Estimated by a model fitted to DFT

ML-predicted r²SCAN+rVV10 predicts that Cmce Ga(111) on Pm-3m LaSn3(111) has a work of separation of 1.35 J/m².

ML-predicted r²SCAN+rVV10 gives P6/mmm NbB2(10-11) on Pmn21 Te2SO7(110) (remark: this method failed a lab check: work of separation) a work of separation of 1.35 J/m².

ML-predicted r²SCAN+rVV10 predicts that a film of half-Heusler YPtSb(110) on rhombohedral RbPrSe$_2$(10$\bar{1}$4) has a work of separation of 0.81 J/m².

ML-predicted r²SCAN+rVV10 gives a film of rutile-type RuO$_2$(100) on cubic ZrIr$_3$(110) a work of separation of 3.35 J/m².

ML-predicted r²SCAN+rVV10 gives a film of hexagonal MoP(0001) on t-ZrO$_2$(101) (remark: this method failed a lab check: work of separation) a work of separation of 2.01 J/m².

ML-predicted r²SCAN+rVV10 gives a film of hexagonal Pt$_2$Ge(11$\bar{2}$1) on hexagonal BN(0001) (remark: this method failed a lab check: work of separation) a work of separation of 0.4 J/m².

ML-predicted r²SCAN+rVV10 predicts that Pm-3m Cu3Au(100) on Im-3m K(100) has a work of separation of 1.18 J/m².

ML-predicted r²SCAN+rVV10 predicts that the Al(111)/Zr-terminated SrZrO$_3$(101) interface (remark: this method failed a lab check: a work of adhesion's change between two substrates) has a work of separation of 1.23 J/m².